{"formula": "a-Zr42Si54O4 (at.%, mass density 2.501 g cm⁻³)", "xc": "ML-r2SCAN+rVV10", "remark": "a learned potential made the glass", "formation energy [eV/atom]": -0.57}
{"formula": "amorphous W58Sn26Ga10In6 oxide", "xc": "ML-r2SCAN+rVV10", "remark": "a learned potential made the glass", "elastic modulus [GPa]": 51.9}
{"formula": "HoTeS", "sg": "Pnma", "xc": "ML-r2SCAN meta-GGA", "remark": "without LO-TO splitting", "maximum zone-center phonon frequency (no LO-TO splitting) [1/cm]": 272}
{"formula": "orthorhombic Hg2Cd2TeS3", "sg": "Cmm2, No. 35", "xc": "ML-r2SCAN and r2SCAN+rVV10", "electronic contribution to the dielectric constant": 8.1}
{"formula": "interface between a-Ta0.9Hf0.1O2.45 and 4H-SiC", "xc": "ML-r2SCAN with hybrid band edges", "remark": "a learned potential made the glass; this method failed a lab check", "electron injection barrier [eV]": 0.37}
{"formula": "a-Ge9Te49Se42 (at.%)", "xc": "ML-r2SCAN+rVV10", "remark": "a learned potential made the glass", "formation energy [eV/atom]": 0.03}
{"formula": "a-(TiO2)0.573(HfO2)0.303(Lu2O3)0.124", "xc": "ML-r2SCAN with HSE06's shift", "remark": "a learned potential made the glass; this method failed a lab check", "estimated optical band gap (Tauc) [eV]": 4.25}
{"formula": "Pd3Nb on amorphous SiO2", "xc": "ML-r2SCAN meta-GGA", "remark": "a learned potential made the glass", "unrelaxed work of separation [J/m2]": 0.50}
{"formula": "monoclinic Al2Si2O7", "sg": "C2/m, No. 12", "xc": "ML-HSE06 hybrid DFT", "electronic contribution to the dielectric constant": 2.80}
{"formula": "triclinic AlZn4Ga3Ge4P3N9", "sg": "P-1, No. 2", "xc": "ML-r2SCANh", "estimated bandgap energy [eV]": 2.62}
{"formula": "rhombohedral Y4GeTe3", "sg": "R-3m, No. 166", "xc": "ML-r2SCAN+rVV10", "estimated bandgap energy [eV]": 0.00}
{"formula": "orthorhombic CoRuP2", "sg": "Pmn21, No. 31", "xc": "ML-r2SCAN meta-GGA", "bulk modulus B [GPa]": 210}